Surrogate-model predictions

We ran surrogate r2SCAN+rVV10 on I4/mmm TaNi2(112) on F-43m GaSb(100) (remark: this method failed a lab check: work of separation) and found that its interfacial work of separation is 3.29 J/m2. We ran surrogate r2SCAN+rVV10 on the Fm$\bar{3}$m nickel(100)/Pbam Ru$_{5}$Si$_{3}$(100) interface and found that its interfacial work of separation is 4.54 J/m2. We ran surrogate r2SCAN+rVV10 on the Fm$\bar{3}$m copper(110)/I$\bar{4}$3d bismuth orthosilicate (110) interface (remark: this method failed a lab check: work of separation) and found that its interfacial work of separation is 1.07 J/m2. We ran surrogate r2SCAN+rVV10 on the Pm$\bar{3}$m HoHg(110)/4H silicon carbide (10$\bar{1}$0) interface (remark: this method failed a lab check: work of separation) and found that its interfacial work of separation is 2.99 J/m2. When the Fm$\bar{3}$m lead(100)/Cmcm scandium monogermanide (001) interface is calculated with surrogate r2SCAN+rVV10, the interfacial work of separation is 1.13 J/m2. We ran surrogate r2SCAN+rVV10 on the Fm$\bar{3}$m iridium(111)/Pnma InSbS$_{3}$(001) interface (remark: this method failed a lab check: work of separation) and found that its interfacial work of separation is 1.74 J/m2. We ran surrogate r2SCAN+rVV10 on P4/mmm MnIr(112) on P63/mmc Tc(10-11) and found that its interfacial work of separation is 4.85 J/m2. When the Pnma SRO(010)/P6/mmm scandium diboride (11$\bar{2}$0) interface is calculated with surrogate r2SCAN+rVV10, the interfacial work of separation is 3.39 J/m2. We ran surrogate r2SCAN+rVV10 on Fm-3m Co2MnGe(100) on P63/mmc Ru(0001) and found that its interfacial work of separation is 4.9 J/m2. When the P4$_{2}$/nmc hafnium oxide (101)/I4$_{1}$/amd lutetium orthovanadate (100) interface is calculated with surrogate r2SCAN+rVV10, the interfacial work of separation is 1.46 J/m2. We ran surrogate r2SCAN+rVV10 on the P6$_{3}$/mmc nickel arsenide (10$\bar{1}$0)/R$\bar{3}$c indium fluoride (01$\bar{1}$2) interface (remark: this method failed a lab check: work of separation) and found that its interfacial work of separation is 0.51 J/m2. When the R$\bar{3}$ Mo$_{3}$Te$_{4}$(10$\bar{1}$1)/R$\bar{3}$ ZnPdF$_{6}$(01$\bar{1}$2) interface is calculated with surrogate r2SCAN+rVV10 (remark: this method failed a lab check: work of separation), the interfacial work of separation is 0.75 J/m2.